# Machine-learning estimates for materials that may not exist

ML-DFT (r2SCAN) run on Ti2Ta2Rh (I4/mmm, no. 139) finished: ωp = 4.5 eV
ML-hybrid DFT (HSE06) run on Ge28H30N4O2Se2 (P-1) finished: estimated energy band gap = 1.6 eV
ML-r2SCAN+rVV10 run on Bi2In2Se5 (P-3m1, no. 164) finished: formation energy from the elements = -0.5 eV atom⁻¹
ML-r2SCAN+rVV10 run on glassy tungsten-yttrium-hydrogen (71 at.% W, 5 at.% Y and 24 at.% H, 2.285 g/cm3) (remark: a learned potential made the glass) finished: energy of formation ΔEf = 0.4 eV atom⁻¹
ML-r2SCAN+rVV10 run on Nb9In4C6 (R-3m, no. 166), (0001) surface finished: γ_surf = 0.9 J m⁻²
ML-DFT (r2SCAN) run on Ba2Mg3F10 (C2/m) finished: conduction-band effective mass = 0.5 m_0
ML-r2SCAN+rVV10 run on ScAlN2(100) [Pmc2_1] [wurtzite (11-20)]/Nb2O5(100) [C2/c] interface (remark: this method failed a lab check) finished: work per unit area to separate the interface into two free surfaces = 2.3 J m⁻²
ML-DFT (r2SCAN) run on MoSb2 (Pnma, no. 62), (210) surface finished: E_vac − EF = 4.6 eV
ML-DFT (r2SCAN) run on Sc12Fe5Ir46Rh9 (R32, no. 155) finished: estimated energy band gap = 0.0 eV
ML-hybrid DFT (HSE06) run on Sr2Ti2GePtO10 (Amm2, no. 38) finished: clamped-ion dielectric permittivity ε(∞) = 4.3
ML-r2SCAN+rVV10 run on glassy In-Mg-Y-O (cation ratio In:Mg:Y = 57:37:6) (remark: a learned potential made the glass) finished: mass density = 5.7 g/cm^3
ML-r2SCAN with HSE06 band edges run on Lu5Si3 on CdZnTe2(001) (remark: this method failed a lab check) finished: Schottky barrier Φn = 0.4 eV
ML-DFT (PBEsol) run on ScFe6Pt6 (P6/mmm, no. 191) finished: bulk resistivity at room temperature = 23 uOhm cm
ML-r2SCAN+U+rVV10 run on TiH2Cl3 (P63/mmc) finished: conduction-band effective mass = 12 m_0
ML-DFT (r2SCAN) run on NbNi3 on β-Ga2O3(100) finished: γ_int = 1.0 J m⁻²
ML-DFT (r2SCAN) run on LaNi6In6 (Immm), neutral In vacancy, In-rich finished: defect formation enthalpy ΔHf = 1.6 eV
ML-r2SCAN+U run on MgZnSiO4 (P-1, no. 2), temperature: 300 K finished: κ_lat without phonon-isotope scattering = 6 W/m·K
an ML model of a dielectric-dependent hybrid + SOC run on BaGeO3/SrZrO3 on SrZr0.25Hf0.75O3(001) (remark: this method failed a lab check) finished: electron barrier from the first layer into the second layer = 3.6 eV
ML-HSE06 + SOC run on In0.375Ga0.625As0.375Sb0.625/In0.75Al0.25As on GaSb(001) (remark: this method failed a lab check) finished: electron barrier from the first layer into the second layer = -0.1 eV
ML-r2SCAN with HSE06 band edges run on AgZn/GaAs(001) (remark: this method failed a lab check) finished: Schottky barrier Φn = 0.8 eV
ML-r2SCAN+rVV10 run on Im-3m Na(100) on Fm-3m TiC(100) (remark: this method failed a lab check) finished: work per unit area to separate the interface into two free surfaces = 0.9 J m⁻²
ML-DFT (r2SCAN) run on Mn15Ga2Si3C2 (Cc), (110) surface finished: E_vac − EF = 4.2 eV
ML-DFT (r2SCAN) run on zirconium (P6_3/mmc, no. 194), dilute Ca impurity finished: heat of solution ΔH_sol from the pure element = 1.1 eV
ML-r2SCAN+rVV10 run on K2Zn2ZrS5 (Cmc2_1, no. 36), (100) surface finished: E_vac − E_VBM = 4.7 eV
ML-r2SCAN+rVV10 run on LiMgCaInSe4 (Pc, no. 7), (010) surface finished: γ_surf = 0.5 J m⁻²
ML-hybrid DFT (HSE06) run on SrGeV2O8 (C2/c, no. 15), N_O (remark: further charges may be stable) finished: transition level ε(0/-1) measured from the VBM = 2.2 eV
ML-r2SCAN+rVV10 with HSE06 band edges run on Fe(110) on SiC(110) (zinc blende structure) finished: Schottky barrier Φn = 0.5 eV
ML-r2SCAN+rVV10 run on RuO2(100) [P4_2/mnm]/NbAs2(20-1) [C2/m] interface (remark: this method failed a lab check) finished: work per unit area to separate the interface into two free surfaces = 1.9 J m⁻²
ML-RPBE run on vanadium pentoxide (C2/m, no. 12), (001) surface finished: CO adsorption energy (RPBE) = 0.0 eV
an ML model of a dielectric-dependent hybrid + SOC run on BaxSr1−xHfO3 (x = 0.5)/La0.5Bi0.5In0.5Y0.5O3 interface, coherently strained to (001)-oriented NdScO3 (remark: this method failed a lab check) finished: electron barrier from the first layer into the second layer = -0.6 eV
ML-hybrid DFT (HSE06) run on alumina (R-3c, no. 167), Cu_Al (remark: further charges may be stable) finished: transition level ε(0/-1) measured from the VBM = 2.6 eV
ML-r2SCAN+rVV10 run on Co3Bi (Cmcm, no. 63), (110) surface finished: E_vac − EF = 4.2 eV